Approximate values from a learned model.

ML-HSE06 run on Al2ZnAsSe2 in C2/m finished: predicted bandgap energy = 1.93 eV
ML-HSE06 run on Pr₂Si₂O₇ in P-1 (remark: 4f levels left out) finished: predicted bandgap energy = 6.67 eV
ML-HSEsol run on MgZnAs₂ in Pca2₁ finished: predicted bandgap energy = 1.01 eV
ML-GW (G0W0@r2SCAN) run on KNa2CrH6 in P21/c finished: predicted bandgap energy = 5.34 eV
ML-DD-r2SCANH with spin-orbit coupling run on Cs₂Ga₂TeS₃ in P-4m2 finished: predicted bandgap energy = 3.14 eV
ML-G0W0 with spin-orbit coupling run on Na₁₆Si₃CS₁₆ in I222 finished: predicted bandgap energy = 4.52 eV
ML-HSE06 run on Sr6Cu4Bi3As3Rh2 in Cmm2 finished: predicted bandgap energy = 0.00 eV
ML-HSE06 run on Ca₃CoGe₂O₈ in P1 finished: predicted bandgap energy = 3.98 eV
ML-HSE06 run on C₁₄H₁₄ClN₃O₂ in P2₁ finished: predicted bandgap energy = 3.87 eV
ML-DD-r2SCANH with spin-orbit coupling run on Ca₃AsBO₃ in P6₃/mmc finished: predicted bandgap energy = 3.75 eV
ML-HSE06 run on RbGa₃S₅ in P2₁/c finished: predicted bandgap energy = 3.81 eV
ML-HSE06 run on Li₈O(O₂)₃ in P-1 finished: predicted bandgap energy = 4.82 eV